Formula; Space group; Case; Functional; Remark; Result
orthorhombic KNaAgSeCl; Cmc2_1, no. 36; -; ML-r²SCAN+rVV10; -; static dielectric constant κ 9.2
melt-quenched amorphous germanium-tellurium-selenium (14 at.% Ge, 62 at.% Te and 24 at.% Se); -; -; ML-HSE; a learned potential made the glass; predicted Eg excluding tail states 1.44 eV
orthorhombic Tl2Cd3Te2S2; Pna2_1, no. 33; -; ML-HSE; -; predicted VBM–CBM gap 1.80 eV
melt-quenched amorphous germanium-tellurium-selenium (13 at.% Ge, 7 at.% Te and 80 at.% Se); -; -; ML-r²SCAN+rVV10; a learned potential made the glass; formation energy per atom -0.02 eV atom⁻¹
hexagonal VS (vanadium monosulfide); P-6m2, no. 187; (10-11)-oriented surface; ML-RPBE; -; RPBE adsorption energy of H -0.52 eV
amorphous Ta72Ag28 oxide; -; -; ML-r²SCAN+rVV10; a learned potential made the glass; density ρ 8.07 g cm⁻³
Ca2Au3CuPd2; P3m1; -; ML-r²SCAN; -; predicted VBM–CBM gap 0.00 eV
monoclinic LiCrBO3(OH); Cc, no. 9; neutral missing O atom, O-rich conditions; ML-r²SCAN+U; -; formation energy E_f 5.01 eV
monoclinic Bi(LaO3)(SeO3); C2/c, no. 15; -; ML-r²SCAN+rVV10; -; me* 1.39 m0
R-3 CrI3(0001) on Fm-3m Cs2ZrCl6(110); -; -; ML-r²SCAN+rVV10 with HSE06 band edges; -; VBO (film − the substrate) 2.14 eV
tetragonal HfTiCu; I4mm, no. 107; (112)-oriented surface; ML-r²SCAN; -; surface energy γ 2.12 J/m^2
tetragonal Ac2HfCd4Cu4Ag2Ru; I-4, no. 82; -; ML-r²SCAN; -; shear modulus 29.0 GPa